Predictions of a model fitted to DFT for real and hypothetical materials (not calculations):

ML-r2SCAN and r2SCAN+rVV10 run on AlGa₃Sb₄ [#215] finished: static dielectric constant ε0 = 15
ML-r2SCAN+D4 run on Ca₂GeS₄Sn [#2] finished: bulk modulus K = 46 GPa
ML-r2SCAN+rVV10 with HSE06 band edges run on PtO₂ (010) [Pnnm] with a SiGe (110) [F4̄3m] overlayer finished: valence band offset (film relative to the substrate) = 1.1 eV
ML-r2SCAN+rVV10 run on BrHfSe [#2] finished: rigidity modulus = 21 GPa
ML-HSEsol run on KPaO3 [Cmcm] finished: predicted band-gap energy = 4.9 eV
ML-r2SCAN+rVV10 run on (110)-oriented BS₃Y₄ surface [#221] finished: work function = 2.5 eV
ML-r2SCAN+rVV10 run on Hg₂Rb₁₁SSe₈Tl [#2] finished: predicted band-gap energy = 1.6 eV
ML-DFT-r2SCAN run on Nb3ReO7 [Cmcm], (100) surface finished: work function = 4.6 eV
ML-DFT-r2SCAN run on Ga₂InN₃ [#36], Ga_In + In_Ga antisite pair, charge: 0 finished: total energy change on exchanging the positions of two nearby atoms = 0.3 eV
ML-r2SCAN+rVV10 run on non-crystalline (TeO₂)₀.₆₆₇(Al₂O₃)₀.₁₃(SnO₂)₀.₂₀₃ (remark: a learned potential made the glass) finished: Young's modulus (Y) = 62 GPa
ML-DFT-HSE06 run on C14H13N5O2S [P-1] finished: electronic dielectric constant = 3.1
ML-r2SCAN+rVV10 run on PtCoO₂ (0001) [R3̄m]/Sn (110) [I4₁/amd] interface (remark: this method failed a lab check) finished: ideal work of separation (W_sep) = 4.4 J/m2
ML-r2SCAN+U run on CoAu2O4 [I41/amd], (116) surface finished: ionization potential (IP) = 6.3 eV
ML-RPBE run on MgZr7In8Ag7Pd6 [R3m], (11-20) surface finished: DFT (RPBE) adsorption energy for N* = -1.5 eV
ML-r2SCAN+rVV10 run on Sr₄P₂O (110) [I4/mmm]/Ca₂GeO₄ (100) [Pnma] interface (remark: this method failed a lab check) finished: ideal work of separation (W_sep) = 1.3 J/m2
ML-DFT-HSE06 run on CaF₆Mo [#2] finished: predicted band-gap energy = 2.3 eV